Properties predicted by machine learning (not first-principles results):

Calculations on NdAlO3 (Pnma, No. 62) with ML-r2SCAN shifted to the HSE06 gap yield a real refractive index (589 nm) of 2.0.
Calculations on TiCr5Pd2 (P-4m2, No. 115) with ML-DFT (r2SCAN) yield a zero-point energy of 33 meV per atom.